These calculated values have been blurred a little, so none is exact

With approximate HSE06, we obtain for the Si_Hf–Hᵢ center in baddeleyite-type hafnium dioxide a charge-state transition level (+1/−1) referenced to the VBM of 3.94 eV.

Calculations on C on Al's site next to La on Al's site in alpha-Al2O3 (R-3c) with approximate HSE06 yield a charge-state transition level (−1/−2) referenced to the VBM of 5.78 eV.